These calculated values have been blurred a little, so none is exact

C (Fd-3m), Mg on C's site next to N on C's site by approximate DFT-HSE06 => (0/−) level's depth below the conduction band minimum 2.6 eV
o-hafnium oxide (Pca2₁), pair made of titanium at the hafnium position and aluminum at the hafnium position by approximate DFT-HSE06 (remark: the host may rearrange around Al_Hf–Ti_Hf(+1)) => binding energy E_b for (Al(Hf)-Ti(Hf))⁺ formed from Al(Hf)⁰ + Ti(Hf)⁺ (positive means attraction) 0.19 eV
monoclinic zirconia, pair made of tantalum at the zirconium position and hafnium at the zirconium position by approximate DFT-HSE06 => binding energy E_b for (Hf(Zr)-Ta(Zr))⁰ formed from Hf(Zr)⁰ + Ta(Zr)⁰ (positive means attraction) 0.02 eV
diamond cubic silicon (Fd3̄m), pair made of interstitial silicon and a substitutional bismuth dopant by approximate DFT-HSE06 => binding energy E_b for Fermi level at the conduction band minimum (positive means attraction) 0.97 eV
hexagonal lanthanum oxide, pair made of hydrogen in an interstitial position and nitrogen at the oxygen position by approximate DFT-HSE06 (remark: the host may rearrange around N_O–H_i(+2)) => (2+/0) level relative to the valence band maximum 1.49 eV
HfZrO4 (Pc), Ta on Hf's site next to Y on Zr's site, an ordered alloy by approximate DFT-HSE06 => binding energy E_b for neutral defects (positive means attraction) 4.3 eV
beta-silicon nitride, pair made of a silicon antisite on the nitrogen site and carbon at the nitrogen position by approximate DFT-HSE06 (remark: the host may rearrange around C_N–Si_N(+2)) => binding energy E_b for (C(N)-Si(N))²⁺ formed from C(N)⁺ + Si(N)⁺ (positive means attraction) 0.95 eV
hafnium silicate (HfSiO₄) (I4₁/amd), pair made of yttrium at the hafnium position and a silicon antisite on the hafnium site by approximate DFT-HSE06 => binding energy E_b for (Si(Hf)-Y(Hf))⁻ formed from Si(Hf)⁰ + Y(Hf)⁻ (positive means attraction) 0.05 eV
tetragonal germanium dioxide, pair made of gallium at the germanium position and aluminum at the germanium position by approximate DFT-HSE06 (remark: the host may rearrange around Al_Ge–Ga_Ge(+1)) => (+/0) level relative to the valence band maximum 0.1 eV
theta-Al2O3 (C2/m), F on O's site next to a vacancy of O by approximate DFT-HSE06 (remark: at or just beyond a band edge in HSE06) => (−/2−) level relative to the valence band maximum 7.01 eV
wurtzite GaN (P63mc), Al on Ga's site next to a vacancy of N by approximate DFT-HSE06 => (3+/+) level relative to the valence band maximum 1.02 eV
4H-SiC (P63mc), F on C's site next to a vacancy of C by approximate DFT-HSE06 (remark: at or just beyond a band edge in HSE06) => (4+/3+) level relative to the valence band maximum -0.33 eV
ZnTe (F-43m), N on Te's site next to P on Te's site by approximate DFT-HSE06 (remark: the host may rearrange around N_Te–P_Te(+2)) => (2+/2−) level relative to the valence band maximum -0.36 eV
zinc-blende GaP (F-43m), Cd on Ga's site next to a vacancy of P by approximate DFT-HSE06 (remark: v_P can rearrange into a lower defect) => binding energy E_b for (Cd(Ga)-V(P))²⁻ formed from Cd(Ga)⁻ + V(P)⁻ (positive means attraction) 0.45 eV
cubic calcium fluoride, pair made of yttrium at the calcium position and lanthanum at the calcium position by approximate DFT-HSE06 => (2+/+) level's depth below the conduction band minimum 1.84 eV
C-type yttrium oxide, pair made of a vacancy on the oxygen sublattice and zirconium at the yttrium position by approximate DFT-HSE06 => (3+/2+) level relative to the valence band maximum 3.19 eV
quartz (silica) (P3₂21), pair made of nitrogen at the oxygen position and hafnium at the silicon position by approximate DFT-HSE06 (remark: Hf_Si–N_O(+3) may not be converged) => (3+/2+) level relative to the valence band maximum 0.05 eV
zinc-blende CdTe (F-43m), Ga on Cd's site next to Ga on Cd's site by approximate DFT-HSE06 => binding energy E_b for (Ga(Cd)-Ga(Cd))⁰ formed from Ga(Cd)⁺ + Ga(Cd)⁺ + 2 e⁻ (positive means attraction) -0.2 eV
rutile tin dioxide, pair made of a vacancy on the oxygen sublattice and nitrogen at the oxygen position by approximate DFT-HSE06 (remark: N_O–v_O(+6) may not be converged; the host may rearrange around N_O–v_O(+6); N_O(+4) may not be converged; the host may rearrange around N_O(+4)) => binding energy E_b for (N(O)-V(O))⁶⁺ formed from N(O)⁴⁺ + V(O)²⁺ (positive means attraction) -1.66 eV
zinc-blende indium phosphide (F4̄3m), pair made of a vacancy on the phosphorus sublattice and cadmium at the indium position by approximate DFT-HSE06 (remark: at or just beyond a band edge in HSE06) => (0/−) level relative to the valence band maximum 1.63 eV
wurtzite AlN (P63mc), Be on Al's site next to Mg on Al's site by approximate DFT-HSE06 => binding energy E_b for (Be(Al)-Mg(Al))⁻ formed from Be(Al)⁰ + Mg(Al)⁻ (positive means attraction) -0.11 eV
wurtzite zinc oxide, pair made of hydrogen in an interstitial position and silver at the zinc position by approximate DFT-HSE06 => binding energy E_b for neutral defects (positive means attraction) 2.5 eV
alpha-tin monoxide, pair made of a vacancy on the oxygen sublattice and gallium at the tin position by approximate DFT-HSE06 => binding energy E_b for neutral defects (positive means attraction) 0.55 eV
iridium (Ir) (Fm3̄m), vacancy-mediated niobium diffusion on the iridium sublattice, fcc by approximate DFT-r2SCAN => migration energy (E_m) for three-dimensional transport 3.02 eV